Properties predicted by machine learning:

- Na3Ni2SbO6 [C2/m]: ML-r2SCAN meta-GGA (remark: without LO-TO splitting) highest-frequency Γ mode without LO–TO splitting 591 cm^-1
- CuRhGaS3 [No. 63]: ML-r2SCAN meta-GGA (remark: without LO-TO splitting) highest-frequency Γ mode without LO–TO splitting 376 cm^-1
- CaAlZnWO6 [No. 4]: ML-r²SCAN+U (remark: without LO-TO splitting) highest-frequency Γ mode without LO–TO splitting 850 cm^-1
- Ba8Mn3CrTe4O24 [No. 31]: ML-r²SCAN+U (remark: without LO-TO splitting) highest-frequency Γ mode without LO–TO splitting 755 cm^-1